According to ML-r2SCAN, NiTi7O16 (P2/c) (at 300 K) has a lattice thermal conductivity without isotope scattering of 5.0 W m-1 K-1.